non-crystalline BSiON (28.9 at.% B, 11.8 at.% Si, 43.9 at.% O and 15.4 at.% N) / ML-r²SCAN (remark: a learned potential made the glass) / dielectric constant κ (static): 4.08